compound & symmetry & system & functional & remark & result \\
\hline
orthorhombic Al$_{2}$TiO$_{5}$ (aluminum titanate) & Cmcm, no. 63 & Al-site Mg, growth conditions giving the lowest defect formation energy & ML-r2SCAN with HSE06 band edges & further charges may be stable & formation energy (E$_{F}$ = E$_{g}$/2) 0.67 eV \\
Ge$_{0.9375}$Si$_{0.0625}$/Ge$_{0.8125}$Si$_{0.1875}$ interface, coherently strained to (001)-oriented Si$_{0.75}$Ge$_{0.25}$ & - & - & ML-HSE06 with spin–orbit coupling & this method failed a lab check & CBO (Si$_{0.1875}$Ge$_{0.8125}$ − Si$_{0.0625}$Ge$_{0.9375}$) -0.06 eV \\
rhombohedral NaAlGe & R$\bar{3}$m, no. 166 & - & ML-r2SCAN, quasi-harmonic to first order & - & direction-averaged linear expansion coefficient α$_{L}$(300 K) computed with the r2SCAN functional 19.3 ppm/°C \\
tetragonal CdBeSe$_{2}$(101) slab & I$\bar{4}$2d, no. 122 & from the bulk band edges & ML-r2SCAN+rVV10 & - & IP 6.16 eV \\
orthorhombic Y$_{3}$Os & Pnma, no. 62 & - & ML-r²SCAN & - & Drude plasma frequency 1.79 eV \\
orthorhombic AcVO$_{4}$ & Pbcn, no. 60 & vanadium-on-Ac antisite defect & ML-DD-RSH-CAM & further charges may be stable & E(0/+) - E$_{VBM}$ 2.79 eV \\
triclinic Pd(O$_{2}$)Br$_{2}$ & P$\bar{1}$, no. 2 & - & ML-r2SCAN+rVV10 & - & ΔE$_{f}$ -0.22 eV atom⁻¹ \\
InP/In$_{0.5}$Ga$_{0.5}$As$_{0.9375}$P$_{0.0625}$ interface, coherently strained to (001)-oriented AlP$_{0.4375}$Sb$_{0.5625}$ & - & - & ML-HSE06 with spin–orbit coupling & this method failed a lab check & CBO (In$_{0.5}$Ga$_{0.5}$As$_{0.9375}$P$_{0.0625}$ − InP) -0.26 eV \\
WReAl2Ge2 & P42/mmc & - & ML-r²SCAN & - & Drude plasma frequency 3.63 eV \\
ZnAl2Se4 & P-3m1 & (0001) surface & ML-r2SCAN+rVV10 & - & E$_{surf}$ 0.12 J/m² \\
orthorhombic MnPdBi$_{4}$(001) slab & P2$_{1}$2$_{1}$2, no. 18 & - & ML-r2SCAN+rVV10 & - & vacuum work function 4.27 eV \\
orthorhombic RbCoF$_{4}$ & Pbcm, no. 57 & - & ML-HSE & - & electronic part of the relative permittivity (ε$_{el}$) 2.39 \\
VI2·2H2O & P-1 & V and O on each other's sites, charge: 0 & ML-r2SCAN+U & - & total energy change on exchanging the positions of two nearby atoms 5.86 eV \\
InAl3Sb4 & Pmm2 & - & ML-r2SCAN+rVV10 & - & effective mass of a hole (m*$_{h}$) 0.34 m₀ \\
monoclinic BaTm$_{2}$Se$_{4}$(111) slab & P2/m, no. 10 & - & ML-r²SCAN & - & energy of oxygen adsorption with the regularized-restored SCAN (r²SCAN) functional 0.70 eV \\
GeO2 & Pna21 & (121) surface & ML-r2SCAN+D4 & - & E$_{surf}$ 1.25 J/m² \\